Estimates, from a fitted model

compound | ML-estimated band gap [eV]
Rb3BN2: 2.66
tetragonal K3RbSn3Se8 (No. 125): 2.11
CaTcN3: 1.59
Tl2Cu2Si0.05Sn0.95S4: 1.46
SeHg3(OCl3)2: 3.24
MgZnY0.05Fe3.95O8: 1.94
TlV(PSe3)2: 0.94
Cd2GeS4: 2.67
Sm2SnO5: 4.35
Sr3InSe4Cl: 2.81
Cu1.75Ag0.1Zn0.66Cd0.44SnS4.1: 1.41
Cs3La0.99Ce0.01Cl2O8: 6.42
Cd0.86Zn0.14S: 2.54
Ca2FeBr0.04Cl0.96O3: 2.20
Ba3NdInS6: 2.83
CuIn0.32Ga0.68Se2: 1.38